ML-r2SCAN gives Sr23MgNb4O32 [Cm] a r2SCAN gap without SOC of 0.6 eV.